Estimates, from a fitted model

Columns: ML-estimated volume per atom [Å³]; ML-estimated formation energy [eV/atom]
UH₁₀C₄Cl₄O₂ 13.13 -0.74
CsUKS₃ 31.0 -1.76
ThZr₂I₁₂ (No. 12) 41.4 -1.12
ThMo₅ 18.00 0.01
R-3 RbUF6 17.80 -3.61
UNa₄Cl₂O₄ 17.05 -2.51
Np₃Tl₄ 26.5 -0.16
ThPo 29.6 -1.06
UZn₃O₆ 12.29 -2.38
ThTi₆Si₁₂Fe₈C 13.27 -0.61
UAsP 20.0 -0.96
CsU₁.₉₄Mo₀.₀₆P₄O₁₆ 15.45 -2.82
U₀.₂₅Tm₀.₇₅ 28.8 -0.01
Li₈U₅Ni₉O₂₈ 10.87 -2.34
EuMgPo₂ 34.1 -1.26
ThGa₈Cu₄ 15.80 -0.28